Machine-learning estimates, not calculations

{"compound": "2H-MoS2", "space_group": "P63/mmc", "system": "nearest-neighbor pair of a vacancy on the molybdenum site and a Zn_Mo substitution", "method": "ML-HSE06", "pair binding energy (Zn_Mo(-2) + v_Mo(-1) → Zn_Mo–v_Mo(-3)) [eV]": 0.56}
{"compound": "bixbyite Y2O3", "system": "Hf on Y's site next to Ti on Y's site", "method": "estimated HSE06", "binding energy (positive if they attract) (between neutral defects) [eV]": 0.62}
{"compound": "zinc-blende CdTe", "space_group": "F-43m", "system": "complex of hafnium replacing a cadmium atom and phosphorus at a tellurium site", "method": "ML-HSE06", "fixed-charge binding energy (q = +1) [eV]": 0.84}
{"compound": "tetragonal rutile SnO2", "system": "As_O-In_Sn pair", "method": "ML-predicted HSE06", "binding energy of the complex formed via As_O(+5) + In_Sn(-1) → As_O–In_Sn(+4) [eV]": 2.81}
{"compound": "3C-SiC", "system": "V_C defect and Re at a site normally held by C on neighbouring sites", "method": "estimated HSE06", "remark": "shallow levels aren't counted", "energy of the +1/0 transition above the valence band top [eV]": 1.87}
{"compound": "c-BN", "system": "F interstitial and the B vacancy side by side", "method": "ML-estimated HSE06", "binding energy associated with v_B(-3) + F_i(-1) → v_B–F_i(-4) [eV]": -0.32}
{"compound": "low quartz (SiO2)", "system": "Na on Si's site next to interstitial K", "method": "surrogate HSE06", "energy released by the reaction Na_Si(-3) + K_i(+1) → Na_Si–K_i(-2) [eV]": 3.22}
{"compound": "zinc-blende GaSb", "system": "Nb_Ga + V_Ga complex carrying total charge +2", "method": "ML-r2SCAN", "migration barrier [eV]": 1.82}
{"compound": "Al2O3", "system": "C(O) diffusing via V(O), q = +2, corundum", "method": "ML-estimated r2SCAN", "kinetic barrier to long-range diffusion [eV]": 2.64}
{"compound": "zinc-blende SiGe", "space_group": "F-43m", "system": "B_Si-Pt_Si pair, an ordered alloy", "method": "ML-HSE06", "stabilization energy of the pair in B_Si(-1) + Pt_Si(-1) → B_Si–Pt_Si(-2) [eV]": -0.17}
{"compound": "bulk 2H-WSe2", "system": "nearest-neighbour pair of one P atom in place of a host Se atom and the Ti_W substitutional defect", "method": "estimated HSE06", "binding energy for E_F pinned at the conduction band's bottom [eV]": -1.18}
{"compound": "rock-salt MgO", "system": "+3 state of interstitial Co atoms", "method": "ML-estimated HSE06", "hopping barrier for long-range diffusion [eV]": 0.82}